Surrogate-model predictions

We ran ML-estimated r2SCAN+rVV10 on orthorhombic CaAg(001) on MAX-phase Ti$_2$GaN(0001) and found that its work of separation is 2.39 J/m². We ran ML-estimated r2SCAN+rVV10 on Fd-3m NdMg2(111) on P63/mcm Ta5N6(0001) and found that its work of separation is 2.81 J/m².